# Output of a DFT surrogate for possibly hypothetical materials (not simulated directly)

According to ML-r²SCAN+rVV10 with HSE06 band edges, the BaSrTi2O6(110) (I4mm) [perovskite (100)]/OsSb2(010) (Pnnm) interface has a valence-band edge of the film above that of the substrate of -1.8 eV.